Output of a DFT surrogate for materials that may not exist (not calculations):

Calculations on Zn2Ag4SnGeS8 (P2/c) with ML-r²SCAN (remark: without LO-TO splitting) yield an ω_max(Γ) of 389 cm^-1.